Surrogate-model predictions

When Pm-3m TbMg(111) on Fm-3m PrH2(111) is calculated with ML-r2SCAN+rVV10, the W_sep is 1.5 J/m^2.
We ran ML-r2SCAN+rVV10 on I4/m Ti5Te4(110) on F-43m BeSe(100) (remark: this method failed a lab check: work of separation) and found that its W_sep is 0.57 J/m^2.
We ran ML-r2SCAN+rVV10 on Ir(100)/MgH₂(110) (remark: this method failed a lab check: work of separation) and found that its W_sep is 3.08 J/m^2.
When I-42d CuInTe2(110) on I-42m Cu2CdSiTe4(110) is calculated with ML-r2SCAN+rVV10, the W_sep is 0.72 J/m^2.
We ran ML-r2SCAN+rVV10 on Pd(111)/CaCd₂P₂(0001) (remark: this method failed a lab check: work of separation) and found that its W_sep is 2.19 J/m^2.
We ran ML-r2SCAN+rVV10 on Fe₃O₄(100)/NiB(010) and found that its W_sep is 2.2 J/m^2.
We ran ML-r2SCAN+rVV10 on WC(10-10)/ZrIr₃(110) and found that its W_sep is 5.24 J/m^2.
When Sn(110)/TiO₂(100) [P4₂/mnm] is calculated with ML-r2SCAN+rVV10 (remark: this method failed a lab check: work of separation), the W_sep is 0.52 J/m^2.